| crystal | space group | case | functional | remark | valence band maximum below the vacuum level [eV] |
|---|---|---|---|---|---|
| BaClCoO2 (010) | Cmcm, no. 63 | from the bulk band edges | ML-r2SCAN+U | - | 5.85 |
| Co2O3 | R-3c | (0001) surface, from the bulk band edges | ML-r2SCAN | - | 5.64 |
| magnesium diarsenate (021) | C2/m, no. 12 | from the bulk band edges | ML-HSE06 | - | 9.50 |
| DyTa7O19 | P-6c2 | (10-13) surface, from the bulk band edges | ML-HSE06 | 4f levels left out | 8.78 |